Machine-learning estimates, not calculations

ML-HSE06 run on polar orthorhombic HfO2, P_Hf-O_i pair (remark: shallow levels aren't counted) finished: transition level above valence band (-3/-5) = 5.43 eV
surrogate HSE06 run on bixbyite In2O3, first-neighbour pair formed by N occupying one O site and Ni at a site normally held by In (remark: shallow levels aren't counted) finished: location of ε(+4/+3) above the valence band edge = 0.87 eV
estimated HSE06 run on wurtzite GaN (P63mc), nearest-neighbour configuration of a single Ga vacancy and the N interstitial (remark: shallow levels aren't counted) finished: 0/-1 level, VBM-referenced = 2.23 eV
ML-predicted HSE06 run on β-Si3N4, nearest-neighbor pair of phosphorus substituting for nitrogen and carbon substituting for silicon (remark: shallow levels aren't counted) finished: transition level above valence band (-2/-4) = 5.48 eV
ML-estimated HSE06 run on wurtzite AlN (P63mc), nearest-neighbor pair of Mg at an Al site and Ba substituting for Al (remark: shallow levels aren't counted) finished: E(+1/0) − E_VBM = 0.69 eV